# A fitted model's guesses for known or invented materials

At the ML-r2SCAN+rVV10 level, a (1 6 0) slab of RbTaO₃ (Amm2, #38) shows an ionization potential (IP) of 5.78 eV.

According to ML-r2SCAN+rVV10, the (20-1) surface of KAc3SbAsTe2 (P21/m) has an ionization potential (IP) of 3.78 eV.

At the ML-r2SCAN level, the (110) surface of Li2ZnSnTe4 (I-42m) shows an ionization potential (IP) of 5.56 eV.

At the ML-r2SCAN+U level, a (0 1 1) slab of ZnMoO₄ (Cmcm, #63) shows an ionization potential (IP) of 8.11 eV.

According to ML-r2SCAN+rVV10, a (0 0 1) slab of Tl₂Pb₃Br₈ (C2/m, #12) has an ionization potential (IP) of 6.44 eV.

According to ML-r2SCAN, the (001) surface of Ca4SnSe5 (C2/m) has an ionization potential (IP) of 5.03 eV.

According to ML-r2SCAN, a (01-12) slab of Sm₂Mo₂WO₁₂ (R-3c, #167) (remark: 4f levels left out) has an ionization potential (IP) of 8.07 eV.

At the ML-r2SCAN level, a (0001) slab of Sr₃Rh(ON)₃ (P6₃/m, #176) shows an ionization potential (IP) of 3.36 eV.